{"formula": "amorphous Sb68Ta32 oxynitride with 28% N", "xc": "ML-DFT-r2SCAN", "remark": "a learned potential made the glass", "formation energy [eV/atom]": -1.66}
{"formula": "Ba4Ru3O10 (001)", "sg": "I4/mmm, #139", "xc": "ML-DFT-r2SCAN", "adsorption energy of CO by r2SCAN [eV]": -0.68}
{"formula": "Cs2KTaNb2O9", "sg": "P4bm", "case": "temperature: 300", "xc": "ML-DFT-r2SCAN", "mean lattice thermal conductivity with one isotope of each element at 300 K by the Boltzmann equation in r2SCAN [W/(m K)]": 2.46}
{"formula": "Tm6Sn16Mo7", "sg": "Fm-3m", "case": "(321) surface", "xc": "ML-DFT-r2SCAN", "surface energy [J/m2]": 1.07}
{"formula": "73B2O3–27La2O3 glass (mol%)", "xc": "ML-r2SCAN+rVV10", "remark": "a learned potential made the glass", "density [g/cm³]": 3.75}
{"formula": "Ta2MoTc (111)", "sg": "Fm-3m, #225", "xc": "ML-DFT-r2SCAN", "surface energy [J/m2]": 3.40}
{"formula": "monoclinic Pb2O3(10-1)/InSe(0001) [P63/mmc]", "xc": "ML-r2SCAN+rVV10", "remark": "this method failed a lab check", "work of separation [J/m²]": 0.27}
{"formula": "Si1−xGex (x = 0.8125)–Si1−xGex (x = 0.15625) heterointerface on a (001) Si0.875Ge0.125 substrate", "xc": "ML-HSE06 with spin–orbit coupling", "remark": "this method failed a lab check", "electron barrier from the first layer into the second [eV]": -0.27}